Read every value below as a machine-learned estimate of what the stated method would give, not as a calculation or measurement. Some random noise has been added.

Method: ML-predicted r2SCAN; property: solute segregation energy (energy with the dopant at its preferred interface site less that with it in the semiconductor); structure: the B_Ge substitutional defect at the buried interface of ScPt3-covered Ge(001) (remark: an idealized interface); value: 0.1 eV.
Question: For an interstitial Ru atom located at the SiGe(110)/Ru2Si boundary (remark: an idealized interface), what is the segregation energy (best interface site versus semiconductor bulk, negative values favour pile-up) in ML-predicted r2SCAN? Answer: -2.3 eV.
For zircon-type HfSiO4(101) covered first with 12.9 atoms of Cl per square nanometre and then with Cu(001) (remark: this method failed a lab check: a work of adhesion's change between two substrates), the ML-predicted r2SCAN+rVV10 relaxed work of separation (impurity left on the energetically preferred surface) is about 0.69 J/m2.
Entry for the amorphous Zr0.9Y0.1O1.95/Si(001) heterointerface hosting a single Ti interstitial (remark: an idealized interface; a learned potential made the glass): ML-predicted r2SCAN segregation energy (best interface site versus semiconductor bulk, negative values favour pile-up) = 0.37 eV.
What does ML-predicted HSE06 give for the binding energy (cost of moving the two defects far apart, all species neutral) of an extra N atom between lattice sites paired with Zn occupying one Mo site at nearest-neighbour distance in MoS2 (P63/mmc)? 1.9 eV.
With ML-predicted HSE06, the defect binding energy (pair and separate parts all uncharged, positive means bound) for SiGe, ordered as zinc blende (the real alloy is random) with the Sb-on-Ge substitution sitting right next to an extra Mn atom between lattice sites is 1.0 eV.
System: In at a site normally held by Si at the plane of contact between Gd5Si3 (relaxed from COD 1533596) and Si(111) (remark: an idealized interface); functional: ML-predicted r2SCAN; interface segregation energy (lowest-energy interface site minus semiconductor bulk site): -1.3 eV.
Q: What is the ML-predicted HSE06 pairwise binding energy for the nearest-neighbour pair of Sn at a site normally held by La and an extra B atom between lattice sites in hexagonal La2O3 (remark: all defects neutral)? A: 3.1 eV.
For the impurity-modified work of separation for the Au(111)/Ti-ended 211 MAX-type Ti2SC(0001) interface after the addition of 9.7e14 atoms/cm² of Cl (remark: this method has passed no lab check, and failed one on pairs that react), the ML-predicted r2SCAN+rVV10 value is 0.5 J/m².
Going by ML-predicted r2SCAN+rVV10, the relaxed work of separation (cost per unit area of detaching the film, with the impurity on the more favourable face) for an interface holding 0.83 ML of C between Hf(0001) and Ta2C(01-11) (anti-CdI2 structure) (remark: this method has passed no lab check, and failed one on pairs that react) should be 3.6 J/m2.
